Formula  Symmetry  Case  Method  Remark  Result
Hf3B  P-3m1  B migration by the vacancy mechanism, path: the easiest  ML-r²SCAN on a learned potential's paths  -  activation barrier for hopping 2.21 eV
Tl₄ZnP₄H₄C₄  P-1, #2  -  ML-r²SCAN+rVV10  -  hole effective mass m_h* 0.82 mₑ
Hf₀.₇₉Li₀.₁₅Si₀.₀₆Ox glass  -  -  ML-r²SCAN+rVV10  a learned potential made the glass  formation energy -3.58 eV per atom
GaAl4Sb5  Imm2  Ag on Ga's site, in the growth that favours it most  ML-r²SCAN+rVV10 with HSE06 band edges  further charges may be stable  defect formation energy E^f for a mid-gap Fermi level 0.99 eV